## orthorhombic Y3Si2Be7 (Cmmm, #65)
ML-r2SCAN results
rms electron group velocity at EF: 4.68 ×10⁵ m/s

## tetragonal La2PtGe2 (I4_1/amd, #141)
ML-r2SCAN results
rms electron group velocity at EF: 2.79 ×10⁵ m/s

## MnPd7Sb2 (I4/mmm)
ML-r2SCAN results
rms electron group velocity at EF: 6.72 ×10⁵ m/s

## monoclinic RhPd3Zn2 (C2/m, #12)
ML-r2SCAN results
rms electron group velocity at EF: 3.54 ×10⁵ m/s

## monoclinic SrMg2Au4Zn (Cm, #8)
ML-r2SCAN results
rms electron group velocity at EF: 7.53 ×10⁵ m/s

## monoclinic La5MgAlAu (P2/c, #13)
ML-r2SCAN results
rms electron group velocity at EF: 2.24 ×10⁵ m/s

## SmNiGa4 (Cmcm)
ML-r2SCAN results
rms electron group velocity at EF: 6.81 ×10⁵ m/s

## orthorhombic Sc2Si3Ge3 (Pmmm, #47)
ML-r2SCAN results
rms electron group velocity at EF: 8.1 ×10⁵ m/s

## tetragonal Sc4Ru5Sn (P4/mmm, #123)
ML-r2SCAN results
rms electron group velocity at EF: 5.72 ×10⁵ m/s

## tetragonal YRuIrGe2 (P4/nmm, #129)
ML-r2SCAN results
rms electron group velocity at EF: 4.71 ×10⁵ m/s

## rhombohedral Sn6As2TeSe3 (R3, #146)
ML-r2SCAN+rVV10 results
rms electron group velocity at EF: 5.45 ×10⁵ m/s

## tetragonal MgZn9Rh2 (I4_1/amd, #141)
ML-r2SCAN results
rms electron group velocity at EF: 5.19 ×10⁵ m/s

## orthorhombic Sc6Zn6In (Immm, #71)
ML-r2SCAN results
rms electron group velocity at EF: 3.07 ×10⁵ m/s

## orthorhombic Sr3ZnO (Cmcm, #63)
ML-r2SCAN+rVV10 results
rms electron group velocity at EF: 3.64 ×10⁵ m/s

## orthorhombic Mg14CoNi (Amm2, #38)
ML-r2SCAN results
rms electron group velocity at EF: 6.85 ×10⁵ m/s

## orthorhombic Mg2AuAl3 (Pmm2, #25)
ML-r2SCAN results
rms electron group velocity at EF: 10.6 ×10⁵ m/s

## Ce4MgSi10Rh10 (C2/m)
ML-r2SCAN results
rms electron group velocity at EF: 2.06 ×10⁵ m/s

## tetragonal NiPd2Cu (P4/mmm, #123)
ML-r2SCAN results
rms electron group velocity at EF: 4.96 ×10⁵ m/s

## monoclinic Hf3CdN (P2/m, #10)
ML-r2SCAN results
rms electron group velocity at EF: 3.75 ×10⁵ m/s

## Zr8Co (I4/m)
ML-r2SCAN results
rms electron group velocity at EF: 2.67 ×10⁵ m/s

## Ti3In3GaSi2 (P-62m)
ML-r2SCAN results
rms electron group velocity at EF: 2.63 ×10⁵ m/s

## Ca3Ir2O7 (I4/mmm)
ML-r2SCAN results
rms electron group velocity at EF: 3.49 ×10⁵ m/s

## orthorhombic TiAgLa (Amm2, #38)
ML-r2SCAN results
rms electron group velocity at EF: 2.12 ×10⁵ m/s

## Zn48Ag8Mo7W (R-3)
ML-r2SCAN results
rms electron group velocity at EF: 4.00 ×10⁵ m/s

## Y2Cu4InGe3 (P-4m2)
ML-r2SCAN results
rms electron group velocity at EF: 6.94 ×10⁵ m/s

## triclinic Y2Mn15Co2Ge13 (P1, #1)
ML-r2SCAN results
rms electron group velocity at EF: 1.62 ×10⁵ m/s

## tetragonal SeTa4Nb3 (P4/mmm, #123)
ML-r2SCAN results
rms electron group velocity at EF: 4.16 ×10⁵ m/s

## orthorhombic Zn6GaGe (Pmm2, #25)
ML-r2SCAN results
rms electron group velocity at EF: 12.0 ×10⁵ m/s

## monoclinic MgScNb4B4Pd5Ru5 (C2, #5)
ML-r2SCAN results
rms electron group velocity at EF: 2.75 ×10⁵ m/s

## rhombohedral CaMg2Pd2Si2 (R-3m, #166)
ML-r2SCAN results
rms electron group velocity at EF: 6.58 ×10⁵ m/s

## monoclinic Mg8PtGa2 (C2/m, #12)
ML-r2SCAN results
rms electron group velocity at EF: 7.86 ×10⁵ m/s

## CoMn4Pt15 (P4/mmm)
ML-r2SCAN results
rms electron group velocity at EF: 4.48 ×10⁵ m/s